Q: What does ML-r²SCAN give for monoclinic Mn3V8Ni9Pt12 in No. 12?
A: The imaginary permittivity ε″ at 633 nm is 39.

Task: estimate the ML-r²SCAN result for orthorhombic SrHfGe3O9 in No. 19.
Answer: ρ 5.4 g/cm^3

Task: estimate the ML-r²SCAN result for monoclinic Ca5Y3Ag24Ir3Rh6 in No. 9.
Answer: figure of merit ρλ along the optimal transport axis 20 ×10⁻¹⁶ Ω m²

Task: estimate the ML-r²SCAN result for hexagonal ScAuIn4 in No. 187.
Answer: cohesive energy of the solid 3.1 eV/atom